{"compound": "trigonal MnZr3Sb4", "space_group": "P3m1", "method": "ML-r²SCAN", "free-carrier plasma energy without interband screening [eV]": 2.45}
{"compound": "trigonal NbV8Ga3", "space_group": "P3m1", "method": "ML-r²SCAN", "free-carrier plasma energy without interband screening [eV]": 2.43}
{"compound": "PbMo6Se8 Chevrel phase", "method": "ML-r²SCAN", "free-carrier plasma energy without interband screening [eV]": 1.26}
{"compound": "Sr6FePt", "space_group": "P-31c", "method": "ML-r²SCAN", "free-carrier plasma energy without interband screening [eV]": 1.62}
{"compound": "orthorhombic ZrAl4VCrAg", "space_group": "Immm", "method": "ML-r²SCAN", "free-carrier plasma energy without interband screening [eV]": 2.30}
{"compound": "hexagonal Zr16Sc3Al9FePt2", "space_group": "P-62m", "method": "ML-r²SCAN", "free-carrier plasma energy without interband screening [eV]": 1.95}
{"compound": "ScMoB3", "space_group": "Cmcm", "method": "ML-r²SCAN", "free-carrier plasma energy without interband screening [eV]": 3.45}
{"compound": "tetragonal ScTi2Rh3", "space_group": "P4/mmm", "method": "ML-r²SCAN", "free-carrier plasma energy without interband screening [eV]": 4.30}
{"compound": "tetragonal BaY3Sn4", "space_group": "P4/mmm", "method": "ML-r²SCAN", "free-carrier plasma energy without interband screening [eV]": 3.53}
{"compound": "Sc2Al2Sn3Mo5", "space_group": "R-3m", "method": "ML-r²SCAN", "free-carrier plasma energy without interband screening [eV]": 2.23}
{"compound": "tetragonal Si4Te3N", "space_group": "P4/mmm", "method": "ML-r²SCAN", "free-carrier plasma energy without interband screening [eV]": 4.13}
{"compound": "triclinic Ca4Mg3Al9", "space_group": "P-1", "method": "ML-r²SCAN", "free-carrier plasma energy without interband screening [eV]": 3.51}
{"compound": "ScTi2Rh9", "space_group": "P4/mmm", "method": "ML-r²SCAN", "free-carrier plasma energy without interband screening [eV]": 5.47}
{"compound": "orthorhombic Mn2Co3S3", "space_group": "Pmmm", "method": "ML-r²SCAN", "free-carrier plasma energy without interband screening [eV]": 2.09}
{"compound": "monoclinic Sr3Ga2", "space_group": "C2/c", "method": "ML-r²SCAN", "free-carrier plasma energy without interband screening [eV]": 2.11}
{"compound": "tetragonal Ni6GaP", "space_group": "P4/mmm", "method": "ML-r²SCAN", "free-carrier plasma energy without interband screening [eV]": 2.22}
{"compound": "monoclinic Ba3Cu4Al2", "space_group": "C2/m", "method": "ML-r²SCAN", "free-carrier plasma energy without interband screening [eV]": 2.92}
{"compound": "tetragonal Ba2IrSnN", "space_group": "P4/mmm", "method": "ML-r2SCAN+rVV10", "free-carrier plasma energy without interband screening [eV]": 4.37}
{"compound": "trigonal MgLaRh", "space_group": "P-3m1", "method": "ML-r2SCAN+rVV10", "free-carrier plasma energy without interband screening [eV]": 3.12}
{"compound": "orthorhombic HfNbGa2", "space_group": "Pmc2_1", "method": "ML-r²SCAN", "free-carrier plasma energy without interband screening [eV]": 3.64}
{"compound": "tetragonal YPd4Si4", "space_group": "P4_322", "method": "ML-r²SCAN", "free-carrier plasma energy without interband screening [eV]": 2.91}
{"compound": "Ti4Ga2Sn4SeSO4", "space_group": "P-6m2", "method": "ML-r²SCAN", "free-carrier plasma energy without interband screening [eV]": 4.81}
{"compound": "CeMg4", "space_group": "I4/mmm", "method": "ML-r²SCAN", "free-carrier plasma energy without interband screening [eV]": 4.03}
{"compound": "orthorhombic Zr2Sc2Pt5Rh5F2", "space_group": "Amm2", "method": "ML-r²SCAN", "free-carrier plasma energy without interband screening [eV]": 3.40}
{"compound": "tetragonal Ca5Pt2Bi", "space_group": "I4/mcm", "method": "ML-r²SCAN", "free-carrier plasma energy without interband screening [eV]": 2.19}
{"compound": "monoclinic Nb2WS6", "space_group": "C2/m", "method": "ML-r2SCAN+rVV10", "free-carrier plasma energy without interband screening [eV]": 2.13}
{"compound": "orthorhombic Ba4Sc3Ir4O11", "space_group": "Immm", "method": "ML-r²SCAN", "free-carrier plasma energy without interband screening [eV]": 2.66}
{"compound": "orthorhombic Cr12NiAl3", "space_group": "Pmmm", "method": "ML-r²SCAN", "free-carrier plasma energy without interband screening [eV]": 1.69}
{"compound": "rhombohedral Ca3MgZr8", "space_group": "R3m", "method": "ML-r²SCAN", "free-carrier plasma energy without interband screening [eV]": 2.26}
{"compound": "Zr14ScTi4Ga9Fe3", "space_group": "P4/mmm", "method": "ML-r²SCAN", "free-carrier plasma energy without interband screening [eV]": 2.12}
{"compound": "tetragonal DyOs4C4", "space_group": "P4_2/n", "method": "ML-r²SCAN", "free-carrier plasma energy without interband screening [eV]": 2.41}
{"compound": "rhombohedral Ca2PaTe3N12", "space_group": "R-3m", "method": "ML-r²SCAN", "free-carrier plasma energy without interband screening [eV]": 1.79}